Approximate values from a learned model for real and hypothetical materials.

| compound | space group | system | method | remark | result |
|---|---|---|---|---|---|
| Zr2Ag2Mo2WO14 | P-1 | - | ML-r2SCAN, quasi-harmonic to first order | - | mean linear thermal expansion coefficient at room temperature from r2SCAN 7.2 10⁻⁶/K |
| Sr2TeAt2 | P-3m1 | - | ML-hybrid DFT (HSE06) | - | predicted band gap 3.25 eV |
| Hf2NbO4 | C2/m | - | ML-DFT (r2SCAN) | - | formation energy -3.06 eV per atom |
| cesium orthophosphate (Cs3PO4) | Pnma | - | ML-hybrid DFT (HSE06) | - | predicted band gap 5.57 eV |
| ZrNb5C4 | C2/m | - | ML-DFT (r2SCAN) | - | bulk modulus B 226 GPa |
| Sc2Co3Pb3 | P63/mcm | - | ML-DFT (r2SCAN) | - | modulus of elasticity in shear 29.9 GPa |
| In0.1875Al0.75Ga0.0625As/Al0.3125Ga0.6875As0.875P0.125 interface, strained to In0.625Al0.375P (001) | - | - | ML-HSE06 + SOC | this method failed a lab check | conduction band discontinuity ΔEc (positive if higher in Al0.3125Ga0.6875As0.875P0.125) -0.07 eV |
| C4H20N4O6Si2Zn | P21/c | - | ML-r2SCAN+rVV10 | - | bulk modulus B 21.6 GPa |
| ScCoGd | Cmcm | - | ML-DFT (r2SCAN) | - | predicted band gap 0.00 eV |
| Ba4Y3Zr2In2Se14 | Cmc21 | - | ML-r2SCAN+rVV10 | - | formation energy -1.89 eV per atom |
| amorphous La0.6Si0.4O1.7/GaN gate stack | - | - | ML-r2SCAN with hybrid band edges | a learned potential made the glass; this method failed a lab check | conduction band offset (CBO, La0.6Si0.4O1.7 minus GaN) 2.56 eV |
| Fe5Zr2Ge | P4/nmm | (110)-oriented surface | ML-DFT (r2SCAN) | - | workfunction 4.07 eV |
| Cs2O(10-14) [R-3m] grown on ZnGa2Te4(100) [I-4] | - | - | ML-r2SCAN+rVV10 | this method failed a lab check | interface separation energy 0.45 J m⁻² |
| Cd(0001) on Al2O3(11−20) (corundum structure) | - | - | ML-r2SCAN+rVV10 with HSE06 band edges | - | electron barrier height 2.55 eV |
| KIn4As3 | P-3m1 | - | ML-r2SCAN+rVV10 | - | formation energy -0.38 eV per atom |
| V8Sb | R-3 | (2-1-13)-oriented surface | ML-DFT (r2SCAN) | - | workfunction 4.21 eV |
| MgInGeH | P63mc | - | ML-DFT (r2SCAN) | - | modulus of elasticity in shear 26.4 GPa |
| Bi3Te2Se | P-3m1 | - | ML-DFT (r2SCAN) | - | ρ(300 K) 109 μΩ·cm |
| Ti7V14Se28S | P1 | - | ML-r2SCAN+rVV10 | - | effective hole mass 4.3 m0 |
| gallium mononitride (GaN) | P63mc | magnesium substituting for gallium (Mg_Ga) | ML-r2SCAN with HSE06 band edges | further charges may be stable | acceptor ionization energy (0/1-) 0.31 eV |
| Mg2Sc2Se5 | C2/m | at 300 K | ML-DFT (r2SCAN) | - | lattice thermal conductivity without isotope scattering 3.12 W m⁻¹ K⁻¹ |
| C14H12O5 | P-1 | - | ML-hybrid DFT (HSE06) | - | predicted band gap 3.39 eV |
| P63mc KSnAs(10-10) on F-43m InP(111)B | - | - | ML-r2SCAN+rVV10 with HSE06 band edges | - | valence band discontinuity ΔEv (positive if higher in KSnAs) 1.02 eV |
| a-GeSbS (atomic ratio Ge:Sb:S = 23:6:71) | - | - | an ML model of a learned potential | - | mass density 2.58 g/cm3 |